Properties predicted by machine learning (not first-principles results):

scheelite holmium orthovanadate, at 300 K; ML-r2SCAN; lattice thermal conductivity κL 7.1 W/mK
VCu2TeSe2 (Aea2, No. 41); ML-r²SCAN+rVV10; R(633 nm) 36.2 %
NaLi2AcBi2 (P-3m1, No. 164); ML-r²SCAN+rVV10 shifted to the HSE06 gap; index of refraction at 589 nm for light polarized perpendicular to the c-axis 4.33
SrMg2Sc4In2Cu9 (Cm, No. 8); ML-r2SCAN; imaginary part of the relative permittivity at 633 nm 13.9
Li2MgH4 (P2_1/c, No. 14); ML-r2SCAN; average phonon frequency ⟨ω⟩ 644 cm^-1
Ac2MnO4 (P4_2/ncm, No. 138); ML-r²SCAN shifted to the HSE06 gap; birefringence in the long-wavelength limit 0.029
FeZrF7 (C2/m, No. 12); ML-r²SCAN+U; electron density-of-states effective mass 31 m₀
SrAg7Zn5 (Imm2, No. 44); ML-r2SCAN; square root of the mean-square Fermi velocity 8.5 ×10⁵ m/s